Estimated by a model fitted to DFT

* monoclinic HfO2, nearest-neighbour configuration of a vacant Hf site and substitutional As on the O site: estimated HSE06 (remark: shallow levels aren't counted) +5/+3 thermodynamic level (from VBM) 0.95 eV
* wurtzite GaN, Si_Ga-Sr_Ga complex: ML-estimated HSE06 (remark: shallow levels aren't counted) transition level above valence band (+1/0) 0.39 eV
* c-BN, In on B's site next to Mg on B's site: estimated HSE06 (remark: shallow levels aren't counted) transition level above valence band (+1/0) 0.38 eV
* m-ZrO2, complex of a Zr_O substitution and an extra, interstitial chlorine atom: surrogate HSE06 (remark: shallow levels aren't counted) E(+7/+6) − E_VBM 1.48 eV
* zinc-blende InP, Al on In's site next to As on In's site: ML-predicted HSE06 (remark: shallow levels aren't counted) +1/0 charge-state transition energy above the VBM 0.86 eV
* α-quartz SiO2 (space group P3221), Li on the Si sublattice next to a single K atom replacing Si: ML-estimated HSE06 (remark: shallow levels aren't counted) 0/-1 level, VBM-referenced 2.37 eV
* 4H-SiC, substitutional Cu impurity at the Si site next to a substitutional vanadium impurity at the Si site: ML-estimated DFT-HSE06 (remark: shallow levels aren't counted) (2−/3−) level relative to the valence band maximum 2.64 eV
* zinc-blende SiGe (space group F-43m), interstitial nitrogen paired with a silicon atom at an interstitial site, an ordered alloy: estimated HSE06 (remark: shallow levels aren't counted) position of the +1/-1 level above the VBM 0.96 eV
* wurtzite AlN (space group P63mc), Fe substituting for Al paired with Zn on the Al site: estimated HSE06 (remark: shallow levels aren't counted) thermodynamic charge transition level (0/-1) from the valence band 1.15 eV
* Si-I, Sb_Si-Cu_i pair: estimated HSE06 (remark: shallow levels aren't counted) transition level above valence band (+2/+1) 0.63 eV
* hexagonal La2O3 (space group P-3m1), interstitial Cr atom in the first coordination shell of the Cl_i defect: estimated HSE06 (remark: shallow levels aren't counted) transition level above valence band (+1/0) 3.04 eV
* rutile TiO2, substitutional Be on the Ti sublattice next to In on the Ti site: ML-estimated HSE06 (remark: shallow levels aren't counted) transition level above valence band (-1/-3) 0.86 eV
* α-Al2O3, nearest-neighbor pair of a Co interstitial and C in place of one O atom: ML-HSE06 (remark: shallow levels aren't counted) ε(+1/0) − E_V 3.94 eV
* β-Ga2O3, Ge on Ga's site next to interstitial Co: ML-estimated HSE06 (remark: shallow levels aren't counted) E(+2/0) − E_VBM 4.04 eV
* bixbyite In2O3, complex of a single Hf atom replacing In and the N interstitial at nearest-neighbour separation: ML-HSE06 (remark: shallow levels aren't counted) (+1/0) level measured from the valence band maximum 1.66 eV